A fitted model's guesses:

1. a-ZrO2 covered by Mo3Mn: ML-DFT-r2SCAN (remark: a learned potential made the glass; this method failed a lab check) WF_eff 4.02 eV
2. (0 1 2)-oriented HfNb2Re surface in Immm: ML-DFT-r2SCAN specific surface energy 2.72 J/m^2
3. YMg2SbP2Br4 in R3m: ML-HSE06+D3 predicted energy gap 1.45 eV
4. Sn in I41/amd, dilute Fe solute: ML-DFT-r2SCAN solution energy relative to the elemental solute 1.41 eV
5. Ca2SiC2Se5 in P63/mmc: ML-DFT-r2SCAN predicted energy gap 0.58 eV
6. rhombohedral SrSn2As2 (0001)/orthorhombic V2MoO8 (010) interface: ML-r2SCAN+rVV10 (remark: this method failed a lab check) work of separation W_sep 0.83 J/m^2
7. InSnMoO6 in P42nm, temperature: 300: ML-DFT-r2SCAN isotopically pure average lattice thermal conductivity at 300 K (r2SCAN, BTE) 16.1 W m⁻¹ K⁻¹
8. P63/mmc Tc(0001) on Fd-3m Si(100): ML-r2SCAN+rVV10 (remark: this method failed a lab check) work of separation W_sep 3.73 J/m^2
9. TaIr on AlGaAs2(001): ML-r2SCAN with HSE06 band edges (remark: this method failed a lab check) electron injection barrier 0.83 eV
10. MgAg8In2 in C2/m: ML-DFT-r2SCAN plasma energy 7.08 eV
11. trigonal SrMg2Sb2 (0001)/tetragonal AlInAs2 (100) [zincblende (110)] interface: ML-r2SCAN+rVV10 (remark: this method failed a lab check) work of separation W_sep 0.77 J/m^2
12. Li2TcGaH6 in Cm: ML-DFT-r2SCAN electron band mass 1.17 m₀
13. Ba (barium) in P63/mmc, isolated Ge impurity: ML-DFT-r2SCAN solution energy relative to the elemental solute -0.79 eV
14. (1 0 1)-oriented RbK2GdTa2O8 surface in P-1: ML-r2SCAN+U ionization potential 5.01 eV
15. (21-30)-oriented Ta2La3Si surface in P63/mmc: ML-DFT-r2SCAN work function 2.59 eV
16. a-HfO2 covered by MnTc: ML-DFT-r2SCAN (remark: a learned potential made the glass; this method failed a lab check) WF_eff 4.07 eV
17. a-In–Se–S (4 at.% In, 68 at.% Se and 28 at.% S): ML-r2SCAN with HSE06's shift (remark: a learned potential made the glass; this method failed a lab check) predicted E_g (Tauc) 1.58 eV
18. Ga2Al2As2O9 in Pbam, B_{i}, growth conditions most conducive to defect formation: ML-r2SCAN with HSE06 band edges (remark: further charges may be stable) midgap formation energy 3.80 eV
19. ScBO3 in R32: ML-DFT-r2SCAN heat of formation -3.26 eV atom⁻¹
20. orthorhombic NiB (110)/SnSe (100) [Pnma]: ML-r2SCAN+rVV10 with HSE06 band edges (remark: this method failed a lab check) electron injection barrier 0.32 eV
21. monolayer WS2 on Ta2Se: ML-r2SCAN+rVV10 unrelaxed interfacial cleavage energy 0.34 J/m^2
22. Cd3Sb2O6 in P-1, (011) surface, from the bulk band edges: ML-DFT-r2SCAN ionization potential 5.73 eV
23. Y4AgP7Pd11 in P6/mmm, (20-21) surface: ML-DFT-r2SCAN specific surface energy 1.12 J/m^2
24. Cr8Mn8O23 in I4mm, neutral v_{Mn}, Mn-rich conditions: ML-r2SCAN+U formation enthalpy 3.55 eV
25. VHPo2 in R3m: ML-r2SCAN+rVV10 electron band mass 0.72 m₀
26. ScZn3B in Pm-3m: ML-DFT-r2SCAN intrinsic resistivity at 300 K 26.5 uOhm cm
27. Co dissolved in Mo at 600 K: ML-DFT-r2SCAN Gibbs free energy of grain boundary segregation -1.05 eV
28. (20-21)-oriented Mg2AuAl surface in P63/mmc: ML-RPBE RPBE adsorption energy of H -0.17 eV
29. Zn (zinc) in Im-3m, isolated Si impurity: ML-DFT-r2SCAN solution energy relative to the elemental solute 0.90 eV
30. InSe (0001) [P-6m2]/orthorhombic InPO4 (010) heterostructure: ML-r2SCAN+rVV10 with HSE06 band edges valence band discontinuity ΔE_v (positive if higher in InSe) 3.74 eV
31. Na2Ca4MgP4 in Pbca: an ML model of an optimally tuned hybrid with spin-orbit coupling predicted energy gap 2.48 eV
32. La4Zr3O12 in P1, Y_{Zr}: ML-DD-RSH-CAM (remark: further charges may be stable) acceptor ionization energy (-/0) 1.74 eV